ML estimates:

We ran ML-DFT-HSE06 on SnHf2O6 (space group P42/mnm) and found that its estimated electronic band gap is 4.86 eV.
We ran ML-DFT-HSE06 on CsRh5S8 (space group C2/m) and found that its estimated electronic band gap is 1.33 eV.
We ran ML-DFT-HSE06 on K10Ca12Mg18O35 (space group P-1) and found that its estimated electronic band gap is 4.52 eV.
When Na3MoN3 (space group Cc) is calculated with ML-DFT-HSE06, the estimated electronic band gap is 2.55 eV.